# Machine-learning estimates for materials that may not exist

ML-r²SCAN+rVV10 gives NbTeF2 (P21/m) a K0 of 43 GPa.
ML-HSE06 predicts that Ba₃Ga₃NbHf₂O₁₄ (P321, no. 150) has a high-frequency dielectric constant of 3.6.